According to ML-r2SCAN+rVV10 with HSE06 band edges, orthorhombic LaYO₃ (110) with a L12 CuAu₃ (110) overlayer (remark: this method failed a lab check) has an n-type SBH of 3.59 eV.
At the ML-r2SCAN+rVV10 with HSE06 band edges level, cubic Cu₃TaSe₄ (100) with a tetragonal ZrSiS (001) overlayer (remark: this method failed a lab check) shows an n-type SBH of 1.55 eV.
According to ML-r2SCAN+rVV10 with HSE06 band edges, spinel MgIn₂S₄ (100) with a cubic TiN (100) overlayer (remark: this method failed a lab check) has an n-type SBH of 0.36 eV.
According to ML-r2SCAN+rVV10 with HSE06 band edges, cubic BaO (100) with a fcc Pt (111) overlayer (remark: this method failed a lab check) has an n-type SBH of 1.64 eV.
At the ML-r2SCAN+rVV10 with HSE06 band edges level, cubic RbF (100) with an orthorhombic YGe (001) overlayer (remark: this method failed a lab check) shows an n-type SBH of 0.62 eV.
At the ML-r2SCAN+rVV10 with HSE06 band edges level, α-Zn₂SiO₄ (112̄0) with a fcc Au (111) overlayer (remark: this method failed a lab check) shows an n-type SBH of 2.16 eV.
According to ML-r2SCAN+rVV10 with HSE06 band edges, rhombohedral Ge₄As₂Te₇ (0001) with a rock-salt NdTe (100) overlayer (remark: this method failed a lab check; 4f levels left out) has an n-type SBH of -0.12 eV.
According to ML-r2SCAN+rVV10 with HSE06 band edges, Cmcm CaAg(010) on R-3m CdCl2(0001) (remark: this method failed a lab check) has an n-type SBH of 0.16 eV.
At the ML-r2SCAN+rVV10 with HSE06 band edges level, orthorhombic Sb₂S₃ (100) with a B2 VTc (110) overlayer (remark: this method failed a lab check) shows an n-type SBH of 0.87 eV.
According to ML-r2SCAN+rVV10 with HSE06 band edges, P-6m2 WC(10-10) on F-43m ScAuSn(110) (remark: this method failed a lab check) has an n-type SBH of 0.15 eV.
According to ML-r2SCAN+rVV10 with HSE06 band edges, tetragonal AgInSe₂ (110) with a rhombohedral PtTe (0001) overlayer (remark: this method failed a lab check) has an n-type SBH of 0.00 eV.
According to ML-r2SCAN+rVV10 with HSE06 band edges, cubic CsH (100) with a tetragonal Nb₄O₅ (101) overlayer (remark: this method failed a lab check) has an n-type SBH of 0.44 eV.
At the ML-r2SCAN+rVV10 with HSE06 band edges level, kesterite Cu₂ZnGeTe₄ (001) with a B2 HoMg (100) overlayer (remark: this method failed a lab check; 4f levels left out) shows an n-type SBH of 0.01 eV.
At the ML-r2SCAN+rVV10 with HSE06 band edges level, P6/mmm YSi2(10-10) on F-43m SiGe(110) (remark: this method failed a lab check) shows an n-type SBH of 0.69 eV.
At the ML-r2SCAN+rVV10 with HSE06 band edges level, P63/mmc Sr(10-11) on Pnnm RuSb2(101) (remark: this method failed a lab check) shows an n-type SBH of 0.37 eV.
At the ML-r2SCAN+rVV10 with HSE06 band edges level, orthorhombic ThS₂ (100) with a hexagonal V₂AlC (0001) overlayer (remark: this method failed a lab check) shows an n-type SBH of -0.09 eV.